# Properties predicted by machine learning for known or invented materials

formula & functional & remark & conduction band offset (barrier for electrons) [eV] \\
\hline
GaN with an amorphous Mg$_{0.7}$Si$_{0.3}$O$_{1.3}$ overlayer & ML-r2SCAN with hybrid band edges & a learned potential made the glass; this method failed a lab check & 2.27 \\
GaSb with an amorphous MgSiO$_{3}$ overlayer & ML-r2SCAN with hybrid band edges & a learned potential made the glass; this method failed a lab check & 3.06 \\
GaN with an amorphous B$_{0.7}$Si$_{0.3}$N$_{1.1}$ overlayer & ML-r2SCAN with hybrid band edges & a learned potential made the glass; this method failed a lab check & 2.74 \\
GaN with an amorphous Sr$_{0.6}$La$_{0.4}$O$_{1.2}$ overlayer & ML-r2SCAN with hybrid band edges & a learned potential made the glass; this method failed a lab check & 1.28 \\
InGaAs$_{2}$ with an amorphous Ga$_{0.9}$Ti$_{0.1}$O$_{1.13}$N$_{0.28}$ overlayer & ML-r2SCAN with hybrid band edges & a learned potential made the glass; this method failed a lab check & 0.93 \\
1L MoSe$_{2}$ with an amorphous Al$_{0.7}$Mg$_{0.3}$O$_{1.35}$ overlayer & ML-r2SCAN with hybrid band edges & a learned potential made the glass; this method failed a lab check & 2.18 \\
SiGe$_{3}$ with an amorphous Ti$_{0.8}$Ga$_{0.2}$O$_{1.9}$ overlayer & ML-r2SCAN with hybrid band edges & a learned potential made the glass; this method failed a lab check & 0.83 \\
SiGe with an amorphous GeO$_{2}$ overlayer & ML-r2SCAN with hybrid band edges & a learned potential made the glass; this method failed a lab check & 0.92 \\
1L MoS$_{2}$ with an amorphous Tb$_{2}$O$_{3}$ overlayer & ML-r2SCAN with hybrid band edges & a learned potential made the glass; this method failed a lab check; 4f levels left out & 3.25 \\
4H-SiC with an amorphous Mg$_{0.8}$Hf$_{0.2}$O$_{1.2}$ overlayer & ML-r2SCAN with hybrid band edges & a learned potential made the glass; this method failed a lab check & 0.18 \\
GaN with an amorphous Ge$_{0.6}$Ba$_{0.4}$O$_{1.6}$ overlayer & ML-r2SCAN with hybrid band edges & a learned potential made the glass; this method failed a lab check & 1.29 \\
amorphous Al0.6Bi0.4O1.31N0.33 on Si3Ge & ML-r2SCAN with hybrid band edges & a learned potential made the glass; this method failed a lab check & 0.56 \\